Estimated by a model fitted to DFT

We ran ML-estimated r2SCAN+rVV10 on SnO2(100) with a LaZn(110) overlayer (remark: this method failed a lab check: work of separation) and found that its work of separation is 3.37 J/m².

We ran ML-estimated r2SCAN+rVV10 on BaNiO3(10-10) with a monoclinic MoO2(10-1) overlayer (remark: this method failed a lab check: work of separation) and found that its work of separation is 0.56 J/m².

We ran ML-estimated r2SCAN+rVV10 on Pa-3 RuTe2(110) on Pnnm CaBr2(010) and found that its work of separation is 0.59 J/m².

We ran ML-estimated r2SCAN+rVV10 on NiAl(110) with a LuPd(100) overlayer and found that its work of separation is 3.06 J/m².

We ran ML-estimated r2SCAN+rVV10 on GdScO3(001) with a CuAlS2(101) overlayer and found that its work of separation is 1.68 J/m².

We ran ML-estimated r2SCAN+rVV10 on P63/m Nb3S4(11-20) on Pm-3n V3Ge(100) and found that its work of separation is 2.3 J/m².

We ran ML-estimated r2SCAN+rVV10 on GeSe(001) with a ZrGeTe4(010) overlayer and found that its work of separation is 0.2 J/m².

We ran ML-estimated r2SCAN+rVV10 on Ag3AsS3(11-20) with a hexagonal BN(0001) overlayer and found that its work of separation is 0.3 J/m².